Machine-learning estimates (not simulated directly)

With ML-r2SCAN, we obtain for triclinic BaSbF$_7$ (P-1) a universal anisotropy index of 1.6.
Calculations on triclinic Ba$_2$FeCu$_3$F$_{13}$ (P-1) with ML-r2SCAN+U yield a universal anisotropy index of 0.6.
With ML-r2SCAN+U, we obtain for tetragonal BaMn$_2$Am$_2$O$_7$ (I4/mmm) a universal anisotropy index of 0.19.
With ML-r2SCAN, we obtain for tetragonal In$_2$GaCo$_{21}$Si$_3$Pt$_6$ (I-4m2) a universal anisotropy index of 0.7.
With ML-r2SCAN, we obtain for MoNiCu2 (P4mm) a universal anisotropy index of 1.1.
With ML-r2SCAN, we obtain for orthorhombic Mg$_3$Au$_2$Al$_7$ (Ibam) a universal anisotropy index of 0.8.
Calculations on Sr2La2P4PdRh3 (P4/mmm) with ML-r2SCAN yield a universal anisotropy index of 0.7.
With ML-r2SCAN+rVV10, we obtain for Bi3ScSe6 (Pnma) a universal anisotropy index of 1.1.
Calculations on triclinic Cu$_2$GeBi$_{12}$Pb$_2$Se$_4$O$_{36}$ (P-1) with ML-r2SCAN yield a universal anisotropy index of 1.2.
Calculations on orthorhombic YAu$_2$Zn$_4$ (Cmmm) with ML-r2SCAN yield a universal anisotropy index of 2.5.
With ML-r2SCAN+rVV10, we obtain for cubic Zr$_3$Pt$_3$As$_4$ (I-43d) a universal anisotropy index of 0.25.
With ML-r2SCAN, we obtain for tetragonal Nd$_2$Mo$_3$O$_{12}$ (I-42d) a universal anisotropy index of 1.0.
Calculations on orthorhombic SrNi$_2$Cu$_3$ (Cmcm) with ML-r2SCAN yield a universal anisotropy index of 0.5.
With ML-r2SCAN, we obtain for tetragonal Sc$_6$InCu$_4$SnAu$_5$ (P4/mmm) a universal anisotropy index of 1.0.
Calculations on rhombohedral LiNdSe$_2$ (R-3m) with ML-r2SCAN+rVV10 yield a universal anisotropy index of 1.0.
With ML-r2SCAN, we obtain for triclinic LiAlGe$_3$O$_8$ (P-1) a universal anisotropy index of 1.1.
With ML-r2SCAN, we obtain for trigonal MnIr$_2$Al$_3$ (P-3m1) a universal anisotropy index of 0.9.
With ML-r2SCAN, we obtain for orthorhombic Ba$_9$Ti$_{16}$Au$_4$N$_{20}$ (Pnma) a universal anisotropy index of 0.7.
Calculations on Mg2IrSn (P63/mmc) with ML-r2SCAN yield a universal anisotropy index of 0.3.
With ML-r2SCAN, we obtain for K11Na2GaH16 (Cmcm) a universal anisotropy index of 0.15.
Calculations on RbH2SBr (Pmma) with ML-r2SCAN+rVV10 yield a universal anisotropy index of 1.3.
Calculations on Dy4TiZn2PdPt2 (C2/m) with ML-r2SCAN yield a universal anisotropy index of 0.6.
With ML-r2SCAN, we obtain for monoclinic La$_6$Ga$_5$ (C2/m) a universal anisotropy index of 1.1.
With ML-r2SCAN+rVV10, we obtain for tetragonal Sr$_4$SnSe$_5$ (I4) a universal anisotropy index of 1.2.